Sr2AuIn4Al3 in P-4m2
functional: ML-r2SCAN
absorptive part of the interband relative permittivity at 1.25 eV: 20